{"compound": "orthorhombic Na2PtO2(011)/hexagonal SrP(10-10) stack", "method": "ML-r2SCAN+rVV10", "remark": "this method failed a lab check", "work of separation W_sep [J m⁻²]": 1.05}
{"compound": "rock-salt LiF(100)/trigonal SrMg2Sb2(10-11) stack", "method": "ML-r2SCAN+rVV10", "remark": "this method failed a lab check", "work of separation W_sep [J m⁻²]": 0.34}
{"compound": "cubic TiN(100)/marcasite-type CuSe2(101) stack, lattice match 2", "method": "ML-r2SCAN+rVV10", "remark": "this method failed a lab check", "work of separation W_sep [J m⁻²]": 1.29}
{"compound": "rhombohedral BiAlO3(11-20)/cubic Yb(110) stack, lattice match 2", "method": "ML-r2SCAN+rVV10", "remark": "this method failed a lab check", "work of separation W_sep [J m⁻²]": 3.67}
{"compound": "zinc-blende BeTe(100)/tetragonal TaMoN(001) stack", "method": "ML-r2SCAN+rVV10", "remark": "this method failed a lab check", "work of separation W_sep [J m⁻²]": 1.46}
{"compound": "hexagonal NbSe2(0001)/cubic FeCo(110) stack", "method": "ML-r2SCAN+rVV10", "remark": "this method failed a lab check", "work of separation W_sep [J m⁻²]": 1.86}
{"compound": "orthorhombic ZrPtGe(001)/cubic BaS(100) stack", "method": "ML-r2SCAN+rVV10", "remark": "this method failed a lab check", "work of separation W_sep [J m⁻²]": 1.13}
{"compound": "bcc W(100)/tetragonal Ta2Ni(101) stack", "method": "ML-r2SCAN+rVV10", "remark": "this method failed a lab check", "work of separation W_sep [J m⁻²]": 6.35}
{"compound": "cubic HfB12(111)/rock-salt ThP(100) stack, lattice match 2", "method": "ML-r2SCAN+rVV10", "remark": "this method failed a lab check", "work of separation W_sep [J m⁻²]": 2.95}
{"compound": "α-Pt2Si(112)/cubic CoGa(110) stack", "method": "ML-r2SCAN+rVV10", "remark": "this method failed a lab check", "work of separation W_sep [J m⁻²]": 3.21}
{"compound": "orthorhombic SrSn(010)/rock-salt LiI(100) stack", "method": "ML-r2SCAN+rVV10", "remark": "this method failed a lab check", "work of separation W_sep [J m⁻²]": 0.34}
{"compound": "orthorhombic La2TiO5(001)/fluorite CaF2(110) stack", "method": "ML-r2SCAN+rVV10", "remark": "this method failed a lab check", "work of separation W_sep [J m⁻²]": 1.53}
{"compound": "rhombohedral Ni3Se2(10-11)/cubic PbTiO3(100) stack", "method": "ML-r2SCAN+rVV10", "remark": "this method failed a lab check", "work of separation W_sep [J m⁻²]": 0.69}
{"compound": "monoclinic TaAs2(100)/cubic BaSnO3(110) stack", "method": "ML-r2SCAN+rVV10", "remark": "this method failed a lab check", "work of separation W_sep [J m⁻²]": 1.77}
{"compound": "cubic Ca(111)/monoclinic Lu2SiO5(11-1) stack", "method": "ML-r2SCAN+rVV10", "remark": "this method failed a lab check", "work of separation W_sep [J m⁻²]": 1.27}
{"compound": "orthorhombic ZrTe5(010)/orthorhombic Sr3P4(100) stack", "method": "ML-r2SCAN+rVV10", "remark": "this method failed a lab check", "work of separation W_sep [J m⁻²]": 0.52}